Surrogate-model predictions

TmMg(100) [Pm-3m]/Ba2ZnO3(001) [C2/c] interface by surrogate r2SCAN+rVV10 (remark: this method failed a lab check: work of separation) → work of separation 1.54 J/m²
MoP(10-10) [P-6m2]/Mo(100) [Im-3m] interface by surrogate r2SCAN+rVV10 → work of separation 5.21 J/m²
TaSi2(0001) [P6_422]/Cd(0001) [P6_3/mmc] interface by surrogate r2SCAN+rVV10 → work of separation 1.73 J/m²
MoO3(100) [Pnma]/Si(111) [Fd-3m] interface by surrogate r2SCAN+rVV10 → work of separation 2.03 J/m²